Y3Ge2 [P4/mbm]
functional: ML-DFT-r2SCAN
remark: probably metallic, and in good metals electrons carry most of the heat
minimum lattice thermal conductivity κ_min: 0.730 W/(m K)

La6In4CuPd21 [P4mm]
functional: ML-DFT-r2SCAN
remark: probably metallic, and in good metals electrons carry most of the heat
minimum lattice thermal conductivity κ_min: 0.612 W/(m K)

KErF4 [P2/c]
functional: ML-r2SCAN+rVV10
minimum lattice thermal conductivity κ_min: 0.84 W/(m K)

Ho3LuCo4B22 [P42/nmc]
functional: ML-DFT-r2SCAN
remark: probably metallic, and in good metals electrons carry most of the heat
minimum lattice thermal conductivity κ_min: 2.22 W/(m K)

CrGaGe [P4/nmm]
functional: ML-DFT-r2SCAN
remark: probably metallic, and in good metals electrons carry most of the heat
minimum lattice thermal conductivity κ_min: 0.95 W/(m K)

LiCoB4 [Pbam]
functional: ML-DFT-r2SCAN
remark: probably metallic, and in good metals electrons carry most of the heat
minimum lattice thermal conductivity κ_min: 3.10 W/(m K)

BaMg2P2 [I4/mmm]
functional: ML-r2SCAN+rVV10
minimum lattice thermal conductivity κ_min: 0.719 W/(m K)

Cr3GaAg4Se6O2 [R-3m]
functional: ML-DFT-r2SCAN
minimum lattice thermal conductivity κ_min: 0.625 W/(m K)

CaLa2Ag3In3 [Amm2]
functional: ML-DFT-r2SCAN
remark: probably metallic, and in good metals electrons carry most of the heat
minimum lattice thermal conductivity κ_min: 0.457 W/(m K)

C13H7Cl2N2O2 [P-1]
functional: ML-r2SCAN+rVV10
minimum lattice thermal conductivity κ_min: 0.85 W/(m K)

Sn2AlF6 [C2/m]
functional: ML-DFT-r2SCAN
minimum lattice thermal conductivity κ_min: 0.681 W/(m K)

FeNiHf [Amm2]
functional: ML-DFT-r2SCAN
remark: probably metallic, and in good metals electrons carry most of the heat
minimum lattice thermal conductivity κ_min: 0.94 W/(m K)